Calculated results with some random noise added

1. polar orthorhombic hafnia [No. 29], interstitial boron (B_i) diffusion, charge state -1: approximate HSE06 migration barrier along [1 0 0] 1.27 eV
2. α-Al2O3 [R-3c], Zr on Al's site next to Zr on Al's site: approximate HSE06 binding energy of the complex (energy cost of separating the pair) for (Zr_Al–Zr_Al)⁺² formed from Zr_Al⁺¹ + Zr_Al⁺¹ -0.24 eV
3. monoclinic ordered Hf0.5Zr0.5O2 [No. 7], substitutional lanthanum impurity at the zirconium site paired with a substitutional tungsten impurity at the hafnium site, compositionally ordered alloy: approximate HSE06 (remark: some electrons of La_Zr–W_Hf(-4) may be the host's own; some electrons of La_Zr–W_Hf(-5) may be the host's own; La_Zr–W_Hf(-5) may not be converged) trap level E_t − E_v (-5/-4) 5.58 eV